According to ML-r2SCAN meta-GGA, In₂PdBa₃(100) surface (space group C2/c) has a surface energy σ of 0.44 J/m2.
According to ML-r2SCAN meta-GGA, Cu₂MnYBa (space group P2/c) has a shear elastic modulus of 15.5 GPa.
According to ML-r2SCAN meta-GGA, Hf3IrAu2Al3 (space group P-62m) has a shear elastic modulus of 78 GPa.
According to ML-r2SCAN meta-GGA, Rb2NaCo(CAs)6 (space group P21/c) (remark: without LO-TO splitting) has a highest phonon wavenumber at q = 0 (without LO–TO splitting) of 1644 cm⁻¹.
According to ML-r2SCAN meta-GGA, Sn₂SrBa₂O₇ (space group I4/mmm) has an electron band mass of 0.35 m_e.
According to ML-r2SCAN meta-GGA, IrRu₃La₂(011̄5) surface (space group R3̄m) has a work function φ of 3.19 eV.
According to ML-r2SCAN meta-GGA, In₂Pb₂SrO₈ (space group P2₁/m) (remark: without LO-TO splitting) has a highest phonon wavenumber at q = 0 (without LO–TO splitting) of 604 cm⁻¹.
At the ML-r²SCAN+rVV10 level, Bi₂Ir₂Ca(103) surface (space group I4/mmm) shows a surface energy σ of 0.56 J/m2.
According to ML-r2SCAN meta-GGA, amorphous Ge32Si14Te46Se8 (remark: a learned potential made the glass) has an ε(0) of 19.1.
At the ML-HSE06 hybrid DFT level, RuTiO₃(145̄0) surface (space group R3̄) (from the bulk band edges) shows an IP of 5.38 eV.
According to ML-r²SCAN+U on a learned potential's paths, Sr vacancy (V_{Sr}) diffusion in NiSrO₂ (space group Cmcm) (ion charge: 2, path: the easiest) has an activation energy for migration of 1.49 eV.
At the ML-r2SCAN meta-GGA level, HfMgLi₂Cs₄As₄ (space group I4̄2m) shows an incompressibility of 23.0 GPa.
At the ML-r2SCAN meta-GGA level, chlorine in aluminum at 850 K shows a free energy of grain boundary segregation of -1.39 eV.
According to ML-r²SCAN+rVV10, amorphous Ta66Ni34 oxynitride with 25% N (remark: a learned potential made the glass) has a volumetric mass density of 7.99 g/cm3.
According to ML-r²SCAN+rVV10, amorphous C89Sn11 at 3.262 g/cm³ (remark: a learned potential made the glass) has a formation energy of 0.57 eV per atom.
According to ML-r²SCAN+rVV10 with HSE06 band edges, the MgAu(100) [Pm3̄m]/WS₂(0001) [P6₃/mmc] interface (remark: this method failed a lab check) has a Schottky barrier to the conduction band of 0.49 eV.
At the ML-r2SCAN meta-GGA level, crystalline MoTaN2 on amorphous Al2O3 (remark: a learned potential made the glass; this method failed a lab check) shows an effective metal work function of 4.86 eV.
At the ML-r2SCAN meta-GGA level, largely disordered AlTl/a-ZrO₂ (remark: a learned potential made the glass) shows a work of adhesion Wad for rigid separation of 1.46 J/m2.
At the ML-r2SCAN meta-GGA level, Fe₂CaOSe₂(012) surface (space group Pmmn) shows a surface energy σ of 0.51 J/m2.
According to ML-r²SCAN+U, Na3MnCr2O6 (space group C2/m) has a shear elastic modulus of 81 GPa.
At the ML-r²SCAN on a learned potential's paths level, Sc vacancy (V_{Sc}) diffusion in Sc₅Ge₃ (space group P6₃/mcm) (path: the easiest) shows an activation energy for migration of 1.33 eV.
According to ML-r2SCAN meta-GGA, Sn₃Ir₂PdMg₃ (space group C2/m) has a predicted electronic band gap of 0.00 eV.
According to ML-r2SCAN meta-GGA, RuMg₃O₆(101̄1) surface (space group R3̄) has a ΔE_H* (r2SCAN) of -1.93 eV.
At the ML-r²SCAN+rVV10 level, La₃AsTe₃ (space group P2₁/m) shows a shear elastic modulus of 21.7 GPa.
According to ML-r2SCAN meta-GGA, platinum dioxide (PtO₂) (space group Pnnm) has a static dielectric constant of 14.7.
At the ML-r2SCAN meta-GGA level, Y2PdH2 (space group I4/mmm) shows an enthalpy of formation of -0.72 eV per atom.
According to ML-r2SCAN meta-GGA, a-Al₀.₆₂B₀.₃₄Ta₀.₀₄ (remark: a learned potential made the glass) has a volumetric mass density of 3.89 g/cm3.
At the ML-r2SCAN meta-GGA level, Y2O2Se (space group I4/mmm) shows an ε∞ (r2SCAN) of 5.55.
According to ML-r2SCAN meta-GGA, Sr3AlGaPd3 (space group Pnma) has a plasma frequency ωp of 2.81 eV.
According to ML-r2SCAN meta-GGA, BiSnPSe (space group R3̄m) has an enthalpy of formation of -0.17 eV per atom.
At the ML-HSE06 with spin–orbit coupling level, In0.25Al0.6875Ga0.0625As0.4375P0.5625/In0.25Al0.75As on CdSe0.6875Te0.3125(001) (remark: this method failed a lab check) shows a valence band step from the second layer to the first layer of -0.05 eV.
At the ML-r²SCAN+rVV10 with HSE06 band edges level, monolayer BiOCl on Pb(110) (remark: this method failed a lab check) shows a Schottky barrier to the conduction band of -0.34 eV.